Surrogate-model predictions

β-Ga2O3, Cd_Ga-Li_Ga complex / estimated HSE06 (remark: shallow levels aren't counted) / energy of the -2/-3 transition above the valence band top: 2.29 eV
HfO2 (Pca21), indium replacing a hafnium atom paired with titanium on the hafnium site / ML-estimated HSE06 / charge-conserving binding energy for In_Hf(-1) + Ti_Hf(-2) → In_Hf–Ti_Hf(-3): -0.24 eV